Machine-learning estimates, not calculations

ML-predicted DFT-HSE06 predicts that a complex of scandium at a substitutional site and the sodium interstitial in Si (silicon) has an association energy (Sc_Si′ + Na_i• -> (Sc_Si–Na_i)×, positive means attraction) of 0.71 eV. ML-estimated DFT-HSE06 predicts that interstitial Be next to interstitial Ni in C in Fd-3m (remark: shallow levels aren't counted) has a (0/+1) donor level above the valence band of 2.79 eV. ML-estimated DFT-HSE06 gives Ta on Hf's site next to interstitial F in HfZrO4 in Pc (an ordered alloy) an association energy (Fermi level at the conduction band minimum, positive means attraction) of -0.07 eV. ML-estimated DFT-HSE06 predicts that As on Si's site next to O on Si's site in α-quartz SiO2 in P3221 (remark: shallow levels aren't counted) has a (+1/+2) double donor level below the conduction band of 6.84 eV. surrogate DFT-HSE06 gives migration of the La_Ga–V_Ga pair in β-gallium oxide (q=-3) a migration barrier of 2.37 eV. surrogate DFT-HSE06 predicts that a complex of substitutional carbon on the yttrium site and substitutional zirconium on the yttrium site in bixbyite yttrium oxide has an association energy (C_Y′′′ + Zr_Y× -> (C_Y–Zr_Y)′′′, positive means attraction) of 1.51 eV. ML-estimated DFT-HSE06 gives a complex of substitutional calcium on the aluminum site and substitutional iron on the aluminum site in AlN (aluminum nitride) (remark: shallow levels aren't counted) a (0/+1) donor level above the valence band of 0.46 eV. ML-predicted DFT-HSE06 predicts that I on O's site next to La on Hf's site in HfO2 in Pca21 has an association energy (Fermi level in the middle of the gap, positive means attraction) of 0.6 eV. surrogate DFT-HSE06 gives a complex of substitutional magnesium on the zirconium site and substitutional niobium on the zirconium site in monoclinic zirconia (remark: shallow levels aren't counted) a (-3/-2) triple acceptor level above the valence band of 4.84 eV. ML-DFT-r2SCAN predicts that migration of the W_Ru–V_Ru pair in Ru (ruthenium) has a migration barrier of 2.44 eV. surrogate DFT-HSE06 predicts that B on Si's site next to In on Si's site in β-Si3N4 in P63/m (remark: shallow levels aren't counted) has an acceptor ionization energy (-1/0) of 0.82 eV. surrogate DFT-HSE06 gives a complex of substitutional beryllium on the cerium site and substitutional indium on the cerium site in cubic ceria (remark: shallow levels aren't counted) an acceptor ionization energy (-1/0) of 0.99 eV. surrogate DFT-HSE06 predicts that a complex of substitutional scandium on the aluminum site and substitutional titanium on the aluminum site in alpha-alumina has an association energy (neutral defects, positive means attraction) of 0.13 eV. ML-DFT-HSE06 gives a complex of substitutional lutetium on the molybdenum site and the lithium interstitial in 2H-molybdenum disulfide in P6_3/mmc an association energy (Lu_Mo′ + Li_i• -> (Lu_Mo–Li_i)×, positive means attraction) of 0.4 eV. surrogate DFT-HSE06 gives As on C's site next to interstitial Mn in 4H-SiC in P63mc (remark: shallow levels aren't counted) a donor ionization energy (0/+1) of 0.52 eV. ML-DFT-HSE06 gives C migration by the vacancy mechanism in GaSb in F-43m (zinc-blende, on Ga's site, paired with a vacancy of Ga, charge -2) a migration barrier of 2.33 eV. ML-predicted DFT-HSE06 gives Na on Sc's site next to interstitial Na in cubic Sc2O3 in Ia-3 an association energy (Na_Sc′′ + Na_i• -> (Na_Sc–Na_i)′, positive means attraction) of 0.88 eV. ML-predicted DFT-HSE06 predicts that a complex of the beryllium interstitial and the beryllium interstitial in GaN (gallium nitride) has an association energy (Be_i•• + Be_i•• + 3 e⁻ -> (Be_i–Be_i)•, positive means attraction) of -0.05 eV. estimated DFT-HSE06 gives Re on Mg's site next to Re on Mg's site in MgO in Fm-3m an association energy (Re_Mg× + Re_Mg• -> (Re_Mg–Re_Mg)•, positive means attraction) of 1.07 eV. ML-estimated DFT-HSE06 gives a complex of phosphorus at a substitutional site and tellurium at a substitutional site in Ge (germanium) an association energy (P_Ge• + Te_Ge•• + 2 e⁻ -> (P_Ge–Te_Ge)•, positive means attraction) of 0.33 eV. ML-estimated DFT-r2SCAN gives Pd_i diffusion in zircon-type hafnium silicate (q=+4) a migration barrier of 1.3 eV. ML-DFT-r2SCAN predicts that migration of the Y_Ti–V_Ti pair in rutile titanium dioxide (q=-5) has a migration barrier of 1.98 eV.